At the ML-r²SCAN level, CaNiSi2 [Cmcm] shows an ε″ (interband, 1 eV) of 18.3.